Rough figures, taken from calculations and perturbed at random

Calculations on a S substitutional on O adjacent to a Ta substitutional on Hf in monoclinic hafnium(IV) oxide [P2_1/c] with approximate DFT-HSE06 (remark: a level of S_O–Ta_Hf may be missing) yield a (3+/+) level relative to the valence band maximum of 1.7 eV. With approximate DFT-HSE06, we obtain for a Mg substitutional on Zr adjacent to a Mg substitutional on Zr in monoclinic zirconium(IV) oxide (remark: the host may rearrange around Mg_Zr–Mg_Zr(-1)) a (−/2−) level relative to the valence band maximum of 1.64 eV.